Machine-learning estimates

compound & space group & functional & plasmonic quality −ε1/ε2 at 633 nm \\
\hline
Ca$_2$MgPd$_3$Si$_4$ & P$\bar{4}$m2, no. 115 & ML-DFT (r2SCAN) & 1.11 \\
Co4Zn & I4/m & ML-DFT (r2SCAN) & 0.55 \\
AgCo & P$\bar{3}$m1, no. 164 & ML-DFT (r2SCAN) & 0.74 \\
In$_{12}$Ge$_3$Si & P4/mmm, no. 123 & ML-DFT (r2SCAN) & 1.64 \\
La$_2$Pt$_8$Si & Amm2, no. 38 & ML-DFT (r2SCAN) & 0.22 \\
Pd$_8$CuGa$_2$ & C2/m, no. 12 & ML-DFT (r2SCAN) & 0.45 \\
BaAu$_2$Ga & Pnma, no. 62 & ML-DFT (r2SCAN) & 0.20 \\
Ca$_6$AgGa & I4/mmm, no. 139 & ML-DFT (r2SCAN) & 1.92 \\
LaY4Ag5 & P4/mmm & ML-DFT (r2SCAN) & 0.53 \\
Ni2Al2Mg & C2/m & ML-DFT (r2SCAN) & 0.13 \\
SrAuAg$_4$In$_2$ & R$\bar{3}$m, no. 166 & ML-DFT (r2SCAN) & 1.21 \\
Sr$_3$Ca$_2$V$_{10}$Rh$_5$ & P3, no. 143 & ML-DFT (r2SCAN) & 0.05 \\